Q: What does ML-r2SCAN+U+rVV10 give for thallium cobalt chloride (TlCoCl3) (Pbca)?
A: The shear elastic modulus is 11.6 GPa.

Q: What does ML-r2SCAN give for intermetallic La8Y4Cu3Pd6 (R-3m)?
A: The shear elastic modulus is 15.6 GPa.

Q: What does ML-r2SCAN give for silver tin telluride (AgSn2Te3) (P4/mmm)?
A: The shear elastic modulus is 19.5 GPa.

Task: estimate the ML-r2SCAN result for zinc molybdenum nitride (Zn3MoN4) (I-42m).
Answer: shear elastic modulus 68 GPa

Task: estimate the ML-r2SCAN result for GeSi35C36 (P3m1).
Answer: shear elastic modulus 201 GPa

Q: What does ML-r2SCAN give for Y2Rh5As2 (P4/mmm)?
A: The shear elastic modulus is 69 GPa.

Task: estimate the ML-r2SCAN result for intermetallic Ba2CaPd4Ga3 (P-4m2).
Answer: shear elastic modulus 14.7 GPa

Task: estimate the ML-r2SCAN result for intermetallic SrAgAu2Zn2 (P-3m1).
Answer: shear elastic modulus 24.6 GPa

Q: What does ML-r2SCAN+U give for NiInVF6 (P3m1)?
A: The shear elastic modulus is 17.3 GPa.

Q: What does ML-r2SCAN+rVV10 give for intermetallic Sr5Ca10Ni3Pd2 (I-4m2)?
A: The shear elastic modulus is 12.0 GPa.

Task: estimate the ML-PBEsol result for magnesium niobium titanium nitride (Mg3NbTiN5) (I4mm).
Answer: shear elastic modulus 139 GPa

Task: estimate the ML-r2SCAN result for Mo16O64SiZr7 (C2/m).
Answer: shear elastic modulus 23.6 GPa

Task: estimate the ML-r2SCAN+rVV10 result for rubidium europium holmium oxide (Rb10EuHoO8) (C2).
Answer: shear elastic modulus 11.5 GPa

Task: estimate the ML-r2SCAN result for intermetallic La3Zn11 (Immm).
Answer: shear elastic modulus 31.1 GPa

Q: What does ML-r2SCAN+rVV10 give for intermetallic Sr2IrZn (R3m)?
A: The shear elastic modulus is 11.2 GPa.

Q: What does ML-r2SCAN give for intermetallic ScRh2Cu (P4/mmm)?
A: The shear elastic modulus is 67 GPa.

Task: estimate the ML-r2SCAN result for yttrium magnesium silicide (Y3Mg4Si4) (Immm).
Answer: shear elastic modulus 53 GPa

Q: What does ML-r2SCAN+rVV10 give for B4Ge2O3S9Ti2 (P-1)?
A: The shear elastic modulus is 18.8 GPa.

Q: What does ML-r2SCAN+rVV10 give for cadmium tin mercury selenide (Cd2SnHgSe4) (Imm2)?
A: The shear elastic modulus is 10.4 GPa.

Q: What does ML-r2SCAN give for cesium potassium hafnium oxide (Cs3KHfO4) (P21/c)?
A: The shear elastic modulus is 10.5 GPa.

Task: estimate the ML-r2SCAN result for nickel bismuth oxide (Ni2Bi9O13) (C2/m).
Answer: shear elastic modulus 21.4 GPa

Task: estimate the ML-r2SCAN+U result for As6Mg3O24V4 (P-1).
Answer: shear elastic modulus 57 GPa

Q: What does ML-r2SCAN give for La2Hf2P2B (P2/m)?
A: The shear elastic modulus is 56 GPa.

Task: estimate the ML-r2SCAN result for intermetallic GaLu3 (P312).
Answer: shear elastic modulus 36.3 GPa